Estimated by a model fitted to DFT

zinc-blende AlAs, diffusing Pd interstitials with charge 0 by surrogate r2SCAN => migration energy 0.5 eV
TiO2, Fe_int [+1], rutile by estimated HSE06 => migration barrier 0.57 eV
wurtzite BeO, Ge in interstitial configuration in the 0 charge state by ML-r2SCAN => migration energy 0.95 eV
Al2O3 (R-3c), Mn migration by the vacancy mechanism, corundum, on Al's site, paired with a vacancy of Al, charge -3 by estimated r2SCAN => migration barrier 2.51 eV
La2O3 (P-3m1), +3 state of the Br interstitial, hexagonal by surrogate HSE06 => rate-limiting migration barrier 1.55 eV
diamond, Zr_C + V_C complex in charge state -2 by ML-r2SCAN => migration barrier 8.78 eV
AlN (P63mc), vacancy-mediated Cl diffusion, wurtzite, on N's site, paired with a vacancy of N, charge +3 by ML-r2SCAN => long-range migration barrier 4.57 eV
Rh (Fm-3m), Lu_Rh–V_Rh complex, fcc by ML-r2SCAN => migration barrier 2.1 eV
SiC (F-43m), interstitially diffusing Ni, q = +1, 3C by surrogate r2SCAN => energy barrier for diffusion (excluding formation) 1.9 eV
SnO (P4/nmm), interstitial Mn atom, q = 0, tetragonal by ML-estimated HSE06 => migration enthalpy 0.62 eV
rock-salt ZrN, substitutional Ag on the N sublattice diffusing with a N vacancy by ML-predicted r2SCAN => migration enthalpy 3.68 eV
GaN (P63mc), Zr_int, q = 0, wurtzite by estimated HSE06 => activation energy for migration 1.72 eV
SiGe (F-43m), Be(i)^0, ordered zinc-blende by estimated r2SCAN => migration enthalpy 0.73 eV
CaF2, Ge interstitial [+4], fluorite-type by ML-estimated r2SCAN => long-range migration barrier 2.65 eV
GaSb (F-43m), Nb_Ga + V_Ga complex in the +1 charge state, zinc-blende by ML-estimated r2SCAN => diffusion barrier 1.79 eV
ZnTe (F-43m), Si hopping via vacancies, zinc-blende, on Zn's site, paired with a vacancy of Zn, charge 0 by estimated HSE06 => long-range migration barrier 1.92 eV
orthorhombic Si2N2O, I on interstitial sites, q = +3 by ML-predicted r2SCAN => migration barrier 1.17 eV
bulk 2H-MoS2, Sb atom at an interstitial site with charge -1 by ML-predicted r2SCAN => migration barrier 1.01 eV
Sc2O3 (Ia-3), interstitial W in charge state +6, bixbyite by ML-predicted r2SCAN => migration enthalpy 2.51 eV
bulk 2H-WSe2, mobile interstitial P in charge state +1 by ML-r2SCAN => diffusion barrier 1 eV
GaP (F-43m), diffusing S interstitials with charge 0, zinc-blende by ML-predicted HSE06 => migration energy 1.07 eV
fcc Pt, Y(Pt) diffusing via V(Pt) by ML-estimated r2SCAN => migration energy 1.85 eV
GaAs (F-43m), As-site Cl with an adjacent As vacancy [+3], zinc-blende by surrogate r2SCAN => hopping barrier for long-range diffusion 2.3 eV
Ge (Fd-3m), tantalum migration by the vacancy mechanism, diamond-cubic, on Ge's site, paired with a vacancy of Ge, charge 0 by ML-estimated r2SCAN => migration barrier 1.63 eV